compound, functional, remark, n-type barrier height [eV]
Cmcm indium(I) iodide (010) covered by Pm3̄n tungsten(100), ML-r²SCAN+rVV10 with HSE06 band edges, this method failed a lab check, 0.64
R3̄m KNdS₂(101̄4) covered by Pm3̄m Ti₃AlN(100), ML-r²SCAN+rVV10 with HSE06 band edges, this method failed a lab check; 4f levels left out, 0.40
"Fm3̄m cadmium fluoride (111) covered by Pm3̄m TaIr₃(100), fit 3", ML-r²SCAN+rVV10 with HSE06 band edges, this method failed a lab check, 0.39
"Fd-3m TiW(111) [bcc (111)] on Pm-3m SrTiO3(110), fit 4", ML-r²SCAN+rVV10 with HSE06 band edges, this method failed a lab check, 0.13
I4/mmm La2BiO2(101) on P63mc SrS(10-10), ML-r²SCAN+rVV10 with HSE06 band edges, this method failed a lab check, 1.04
R3̄m barium hexafluorosilicate (112̄0) covered by I4/mmm indium(001), ML-r²SCAN+rVV10 with HSE06 band edges, this method failed a lab check, 3.74
Fm-3m Al(111) on C2/c SrSiO3(10-1), ML-r²SCAN+rVV10 with HSE06 band edges, this method failed a lab check, 1.47
Pmmn Ag3Sn(100) on P42/mnm ZnF2(101), ML-r²SCAN+rVV10 with HSE06 band edges, this method failed a lab check, 1.46